README: all listed values are machine-learned estimates of what the stated method would give and should not be cited as calculations or measurements. Some random noise has been added.

Evaluating the relaxed interfacial work of separation for an overlayer of CuAu (101) on V2C (110) with 5.5 S atoms per square nanometre at the buried interface (remark: not checked against measurements) with ML-r2SCAN meta-GGA gives 0.4 J/m².
For the Tl (0001)/PtCoO2 (11-20) stack with F at 6.9 atoms per nm² between the layers (remark: not checked against measurements), the impurity-modified work of separation at the ML-r2SCAN meta-GGA level of theory is 1.0 J/m².
ML-r2SCAN meta-GGA work of separation (relaxed, with the impurity staying on whichever surface gives the lower energy) for the interface between Ir (111) and KCl (001) containing C at 5.1 atoms per nm² (remark: not checked against measurements): about 0.02 J/m².
We report the ML-r2SCAN+rVV10 relaxed work of separation (impurity left on the energetically preferred surface) for a layer of In (101) on a substrate of corundum-type Al2O3 (0001) with Cl impurities at 3.8e14 cm⁻² sandwiched between them (remark: this method failed a lab check: a work of adhesion's change between two substrates) as 1.2 J/m².
In the ML-HSE06 hybrid DFT description of the SbAsV complex in Ge, the total complex binding energy (summed formation energies of the neutral constituents minus that of the neutral cluster) is about 3.1 eV.
Note on the nearest-neighbour configuration of the Co_Te substitutional defect and Cr at a site normally held by Te in monolayer MoTe2: binding energy (neutral pair relative to its separate neutral parts, positive if bound) with ML-HSE06 hybrid DFT is about 1.1 eV.
The table lists the ML-r2SCAN meta-GGA solute segregation energy (energy with the dopant at its preferred interface site less that with it in the semiconductor) for Mn at an interstitial site placed at the ErSi-on-Ge (001) interface (remark: an idealized interface) as about -2.4 eV.
